# Machine-learning estimates for possibly hypothetical materials

Na₂Te₃O₇(110) slab (space group No. 109) / ML-r²SCAN / γ_surf: 0.34 J/m2
Ba₂P₂Se₆(101) slab (space group No. 14) / ML-r²SCAN / E_vac − E_VBM: 5.39 eV
LuGeO₃F (space group No. 12) / ML-r²SCAN, quasi-harmonic to first order / mean linear thermal expansion coefficient at 300 K from r2SCAN: 5.0 ×10⁻⁶ K⁻¹
La₆Ni₂Pt₄I₃ (space group No. 3) / ML-HSE / estimated energy gap: 0.00 eV
Fe9Pd15Pt10Au6 (space group C2) / ML-r²SCAN / intrinsic resistivity at 300 K: 11.6 μΩ·cm
Th₂RuPt (space group No. 9) / ML-r²SCAN / bulk modulus: 115 GPa
CaF₂ (111)/Cs₂HgO₂ (001) heterojunction / ML-r²SCAN+rVV10 with HSE06 band edges / valence band offset ΔEv (positive if lower in Cs₂HgO₂): -5.91 eV
K₂TaO₃ (space group No. 70) / ML-r²SCAN / bulk modulus: 56 GPa
CuAg₂Ga₂(103) slab (space group No. 139) / ML-r²SCAN / work function Φ: 4.41 eV
NbPd3 on 3C-SiC(001) / ML-r²SCAN / energy per unit interface area: 1.23 J/m2
SrCaPrSbO₆ (space group No. 2) / ML-r²SCAN / high-frequency dielectric constant ε∞: 3.79
a-ZrO₂/Hf₃Sb interface / ML-r²SCAN (remark: a learned potential made the glass; this method failed a lab check) / WF_eff: 3.67 eV
GaAs/InₓGa₁₋ₓP (x = 0.6875) heterojunction, (001) orientation, at the in-plane lattice constant of InP / ML-HSE06 + spin-orbit coupling (remark: this method failed a lab check) / valence band offset ΔEv (positive if lower in In₀.₆₈₇₅Ga₀.₃₁₂₅P): 0.49 eV
Rb₄ThCr₂Mo₂O₁₆ (space group No. 2) / ML-r²SCAN / hole mass: 21.3 m0
AlAs/Si₁₋ₓGeₓ (x = 0.96875) heterojunction, (001) orientation, at the in-plane lattice constant of In₀.₆₂₅Al₀.₃₇₅P / ML-HSE06 + spin-orbit coupling (remark: this method failed a lab check) / valence band offset ΔEv (positive if lower in Si₀.₀₃₁₂₅Ge₀.₉₆₈₇₅): -1.20 eV
Zn₃Te₅Se₂O₂₀ (space group No. 122) / ML-r²SCAN / κL (avg., isotopically pure, 300 K, r2SCAN-BTE): 1.27 W/mK
film of Ca (100) on BaCu₂S₂ (001) / ML-r²SCAN+rVV10 (remark: this method failed a lab check) / work per unit area to separate the interface into two free surfaces: 2.63 J/m2
rhodium in platinum at 850 K / ML-r²SCAN / intergranular segregation free energy: 0.06 eV
RbH (110)/HfS₂ (0001) heterojunction / ML-r²SCAN+rVV10 with HSE06 band edges / valence band offset ΔEv (positive if lower in HfS₂): 1.20 eV
ScTa3O9 (space group Pnma), Ta vacancy / ML-r²SCAN with HSE06 band edges (remark: further charges may be stable) / (0/1-) defect level above the top of the valence band: 1.46 eV
AlAs/GaAs₁₋ₓPₓ (x = 0.3125) heterojunction, (001) orientation, at the in-plane lattice constant of Al₀.₉₃₇₅Ga₀.₀₆₂₅As₀.₃₁₂₅P₀.₆₈₇₅ / ML-HSE06 + spin-orbit coupling (remark: this method failed a lab check) / conduction band offset ΔEc (positive if lower in AlAs): 0.42 eV
Y₆FeIn₂ (space group No. 189), iron–indium anti-site defect pair, charge: 0 / ML-r²SCAN / site-exchange energy for two neighboring atoms: 0.95 eV
FeNb12Pt3 (space group Pmmm), (010) surface / ML-r²SCAN / γ_surf: 2.63 J/m2
Be₄TeSe₃ (space group No. 121), temperature: 300 / ML-r²SCAN+rVV10 / κL (avg., isotopically pure, 300 K, r2SCAN-BTE): 69 W/mK